crystal & space group & system & theory & remark & result \\
\hline
Ti2WCo(2 1 0) surface & Fm-3m & - & ML-r2SCAN meta-GGA & - & work function 3.94 eV \\
NaCoZnH6 & P312 & - & ML-r2SCAN meta-GGA & - & mean electron effective mass 1.01 electron masses \\
LaGaAl2Ge & I4mm & - & ML-r2SCAN meta-GGA & - & estimated band gap 0.00 eV \\
Cs2CuF4 & Cmce & - & ML-r2SCAN meta-GGA & without LO-TO splitting & highest zone-center phonon frequency 453 cm⁻¹ \\
amorphous As55Ge23Te22 & - & - & ML-r2SCAN+rVV10 & a learned potential made the glass & formation energy 0.10 eV/atom \\
glassy Zr-P-O (cation ratio Zr:P = 73:27) & - & - & ML-r2SCAN+rVV10 & a learned potential made the glass & formation energy -3.33 eV/atom \\
K4LiAlO4 & Pbca & - & ML-r2SCAN meta-GGA & - & static dielectric constant 8.5 \\
orthorhombic LaScO3 (111)/cubic BeS (111)A heterojunction, fit 4 & - & - & ML-r2SCAN+rVV10 with HSE06 band edges & - & valence offset (film less substrate) -1.74 eV \\
Mg2Pd2Cd(3 1 0) surface & C2/c & - & ML-r2SCAN meta-GGA & - & work function 4.03 eV \\
crystalline Hf3TaN4 on amorphous HfO2 with 4.5 O/nm² between them & - & - & ML-r2SCAN meta-GGA & a learned potential made the glass; this method failed a lab check & effective work function 3.97 eV \\
Ag2MnF6 & P4/ncc & - & ML-r2SCAN meta-GGA & - & mean electron effective mass 2.9 electron masses \\
Th2MoO4(AsO4)2 & C2/c & - & ML-r2SCAN meta-GGA & - & static dielectric constant 11.3 \\
SrGa2As2 & P2/m & O dopant on an As site (O_As), in the growth that favours it most & ML-r2SCAN with HSE06 band edges & further charges may be stable & formation energy with Fermi level in mid gap 2.04 eV \\
Fe3P6O20 & C2221 & - & ML-r2SCAN+U and HSE06 & - & static dielectric constant 9.5 \\
hydrogen in molybdenum at 550 K & - & - & ML-r2SCAN meta-GGA & - & free energy of segregation to grain boundaries -0.87 eV \\
Ba2PtN2 & I4/mmm & neutral vacancy on the N sublattice (V_N), N-rich & ML-r2SCAN meta-GGA & - & formation energy 1.16 eV \\